Predictions of a model fitted to DFT for possibly hypothetical materials (not simulated directly)

compound; space group; system; method; remark; result
BaIn2Se4 (011) surface; Cccm; from the bulk band edges; ML-HSE06; -; valence band maximum below the vacuum level 6.48 eV
CaZrSb2; R3m; -; ML-r2SCAN+rVV10; -; formation energy -0.94 eV per atom
amorphous silica–Y3Ti interface; -; -; ML-r²SCAN; a learned potential made the glass; W_sep (unrelaxed) 3.59 J m-2
a-Se-Te-Ge-S (35 at.% Te, 17 at.% Ge and 9 at.% S, balance Se); -; -; ML-r2SCAN with HSE06's shift; "a learned potential made the glass; this method failed a lab check"; estimated Tauc gap 1.05 eV